Compound	Symmetry	Functional	Phonon contribution to the Helmholtz free energy (T = 298 K) [meV/atom]
Co₅Ta₂Pr₄Sr₂O₂₂	R3m, no. 160	ML-r2SCAN+U	36
A-site-ordered spinel Cr₄InLiS₈	-	ML-DFT (r2SCAN)	13
CrGa₂MnO₈	Cmmm, no. 65	ML-r2SCAN+U	57
K6CdP2Te	R-3m	ML-DFT (r2SCAN)	-57
SrGeSe₂	Pmc2₁, no. 26	ML-r2SCAN+rVV10	-44
Ru₄Cu₃YO₁₂	Im-3, no. 204	ML-r2SCAN+U	40
LaO₄N	Pcca, no. 54	ML-r2SCAN+rVV10	58
PtNa₂O₃	C2/m, no. 12	ML-DFT (r2SCAN)	38